# Neural-network predictions for materials that may not exist

According to ML-HSE06, AlSi$_{2}$C$_{2}$N in R3m has an estimated band gap including spin-orbit coupling of 3.00 eV.

According to ML-r²SCAN+rVV10, LaYPdS$_{5}$ in Pca2$_{1}$ has an estimated smallest valence-to-conduction band separation at the same k-point of 0.60 eV.

According to ML-r²SCAN, CaGe(PO4)2 in C2/c has a ν of the strongest IR band of 979 1/cm.

At the ML-r²SCAN+U level, PbFeTeO$_{6}$ in P$\bar{1}$ shows a T$_{D}$ derived from the average phonon frequency of 672 K.